These calculated values have been blurred a little, so none is exact

Within approximate DFT-HSE06, the V_N–V_B complex in BN (boron nitride) (space group F4̄3m, #216) (remark: v_N can rearrange into a lower defect) is found to have a binding energy (positive if they attract) (v_B(0) + v_N(+1) → v_B–v_N(+1)) of 2.16 eV.

Mg on Si's site next to S on C's site in 4H-SiC (space group P63mc) was studied in approximate DFT-HSE06, where its binding energy (positive if they attract) (Mg_Si(-1) + S_C(+2) → Mg_Si–S_C(+1)) equals 1.64 eV.

Within approximate DFT-HSE06, the Ta_Hf–Mg_Hf complex in HfO₂ (hafnia) (space group Pca2₁, #29) (remark: the host may rearrange around Mg_Hf–Ta_Hf(+2); the host may rearrange around Mg_Hf–Ta_Hf(+1); a lower state of Mg_Hf–Ta_Hf(+2) may be missing) is found to have a transition level above valence band (+2/+1) of 0.74 eV.

Within approximate DFT-HSE06, the Beᵢ–Be_Ga complex in GaN (gallium nitride) is found to have a binding energy (positive if they attract) (between neutral defects) of 4.49 eV.